Surrogate-model predictions

crystal & space group & case & theory & result \\
\hline
diamond-cubic C & Fd$\bar{3}$m & bromine–vacancy pair moving on the carbon sublattice, 1+ charge state & surrogate HSE06 & migration barrier 9.05 eV \\
diamond cubic Si & Fd-3m & Ag on Si's site next to C on Si's site & estimated HSE06 & pair binding energy (isolated defects minus complex) for neutral defects 0.77 eV \\
rutile O$_{2}$Ti & P4$_{2}$/mnm & carbon on the oxygen site neighboring an oxygen-site vacancy & ML-predicted HSE06 & pair binding energy (isolated defects minus complex) for (C$_{O}$–V$_{O}$)$^{×}$ from C$_{O}$′′ + V$_{O}^{••}$ 0.51 eV \\
OZn & - & indium on the zinc site neighboring a potassium interstitial defect & estimated HSE06 & pair binding energy (isolated defects minus complex) for Fermi energy at the valence band edge -0.48 eV \\